Predictions of a model fitted to DFT for possibly hypothetical materials

KMgI2Br (Cmcm) by ML-r²SCAN+rVV10 -> volumetric mass density 3.85 g/cm³
Mg3Mn3NiSb2 (P-62c) by ML-r²SCAN+rVV10 -> volumetric mass density 5.50 g/cm³
AlAg7PtAu7 (C2/m) by ML-DFT-r2SCAN -> volumetric mass density 14.4 g/cm³
SrGe(BF4)Cl3 (P-1) by ML-r²SCAN+rVV10 -> volumetric mass density 2.93 g/cm³
Ca2La3InSi3Pt5 (P-3m1) by ML-DFT-r2SCAN -> volumetric mass density 8.80 g/cm³
Y5Ga (Cm) by ML-DFT-r2SCAN -> volumetric mass density 4.71 g/cm³
Ba2Y2Ca8O13 (P1) by ML-DFT-r2SCAN -> volumetric mass density 4.32 g/cm³
BaAlFe2O4 (Cmmm) by ML-DFT-HSE06 -> volumetric mass density 5.21 g/cm³
CdSrCuS3 (Cmcm) by ML-r²SCAN+rVV10 -> volumetric mass density 4.53 g/cm³
Nb12PtAs3 (Fm-3) by ML-DFT (LDA) -> volumetric mass density 9.7 g/cm³
RbKAl2Cl8 (C2) by ML-r²SCAN+rVV10 -> volumetric mass density 2.17 g/cm³
Zn3P4S (Pna21) by ML-DFT-r2SCAN -> volumetric mass density 3.74 g/cm³
CaBaAl (P63/mmc) by ML-DFT-r2SCAN -> volumetric mass density 3.05 g/cm³
MgCr3S4 (Pm-3m) by ML-DFT-r2SCAN -> volumetric mass density 3.83 g/cm³
LiYTeSe (R3m) by ML-r²SCAN+rVV10 -> volumetric mass density 4.87 g/cm³
Y17Sc6RuO36 (P1) by ML-DFT-r2SCAN -> volumetric mass density 4.93 g/cm³
GaAsO3 (C2/c) by ML-DFT-HSE06 -> volumetric mass density 5.07 g/cm³
SrHf7FeO16 (P1) by ML-DFT-r2SCAN -> volumetric mass density 9.00 g/cm³
CuZn2F6 (C2/m) by ML-DFT-r2SCAN -> volumetric mass density 4.93 g/cm³
Li2Te2 (P63/mmc) by ML-DFT-HSE06 -> volumetric mass density 4.48 g/cm³
Ca2BiAt (P63/mmc) by ML-r²SCAN+rVV10 -> volumetric mass density 5.58 g/cm³
BaNaBH2F8 (Fddd) by ML-DFT-r2SCAN -> volumetric mass density 3.31 g/cm³
TlTb2Te4 (R-3m) by ML-vdW-DF-cx -> volumetric mass density 7.31 g/cm³
PtO2(NO2)(NO3) (R-3m) by ML-HSE06+D3 -> volumetric mass density 4.25 g/cm³
NaMoAs2 (P4/nmm) by ML-DFT-r2SCAN -> volumetric mass density 5.27 g/cm³
Pd5Ru2S12 (P-3m1) by ML-DFT-r2SCAN -> volumetric mass density 5.25 g/cm³
Mg3RuPt12 (P4/mmm) by ML-DFT-r2SCAN -> volumetric mass density 17.3 g/cm³
Ra2LaNbO6 (P-1) by ML-DFT-r2SCAN -> volumetric mass density 7.82 g/cm³
SrCo2Ni5 (Immm) by ML-DFT-r2SCAN -> volumetric mass density 7.50 g/cm³
Ti2CoB6 (Pmma) by ML-DFT-r2SCAN -> volumetric mass density 5.00 g/cm³
KLi2PtBr8 (P-1) by ML-r²SCAN+rVV10 -> volumetric mass density 4.33 g/cm³
AsCoZn2 (Immm) by ML-DFT-r2SCAN -> volumetric mass density 7.32 g/cm³